Surrogate-model predictions

I4/mmm CsAuCl3(112) on Pm-3m BaZrO3(110) by estimated r2SCAN+rVV10 → work per unit area to separate the interface into two free surfaces 0.7 J/m²
CrSb(0001)/YN(100) junction by estimated r2SCAN+rVV10 (remark: this method failed a lab check: work of separation) → work per unit area to separate the interface into two free surfaces 2 J/m²
P21/m PbTi3O7(001) on R-3m MgAl2Se4(0001) by estimated r2SCAN+rVV10 → work per unit area to separate the interface into two free surfaces 0.4 J/m²
Mo(110)/WN(10-12) junction by estimated r2SCAN+rVV10 → work per unit area to separate the interface into two free surfaces 5.2 J/m²
Ti3AlC(110)/RuSb2(010) junction by estimated r2SCAN+rVV10 (remark: this method failed a lab check: work of separation) → work per unit area to separate the interface into two free surfaces 3 J/m²
Im-3m Ta(100) on P42/nmc Nb4O5(101) by estimated r2SCAN+rVV10 → work per unit area to separate the interface into two free surfaces 3.2 J/m²
P63mc InN(10-10) on Pnnm FeAs2(010) by estimated r2SCAN+rVV10 → work per unit area to separate the interface into two free surfaces 1.3 J/m²
WC-terminated W2C(110) with a CoAl(110) overlayer by estimated r2SCAN+rVV10 (remark: this method has passed no lab check, and failed one on pairs that react) → reversible work per unit area to separate the interface into two free surfaces 3.8 J/m²
Pm-3n Mo3Si(100) on Fm-3m Ir2P(111) by estimated r2SCAN+rVV10 → work per unit area to separate the interface into two free surfaces 4.6 J/m²
Fm-3m TaN(100) on P4/mmm TiAlN2(001) [rock salt (100)] by estimated r2SCAN+rVV10 → work per unit area to separate the interface into two free surfaces 1.8 J/m²
IrSi(011) with an Al(111) overlayer by estimated r2SCAN+rVV10 (remark: this method has passed no lab check, and failed one on pairs that react) → reversible work per unit area to separate the interface into two free surfaces 2.6 J/m²
Cu(100)/LaAsTe(001) junction by estimated r2SCAN+rVV10 (remark: this method failed a lab check: work of separation) → work per unit area to separate the interface into two free surfaces 1.5 J/m²
ThTe(110)/TaGe2(10-10) junction by estimated r2SCAN+rVV10 → work per unit area to separate the interface into two free surfaces 2.2 J/m²
TaB(111)/AcH2(111) junction by estimated r2SCAN+rVV10 → work per unit area to separate the interface into two free surfaces 2.3 J/m²
Hf(0001)/AlSb(111)A junction by estimated r2SCAN+rVV10 (remark: this method failed a lab check: work of separation) → work per unit area to separate the interface into two free surfaces 2.5 J/m²
Mo5Ge3(110)/YCo5(0001) junction by estimated r2SCAN+rVV10 → work per unit area to separate the interface into two free surfaces 4 J/m²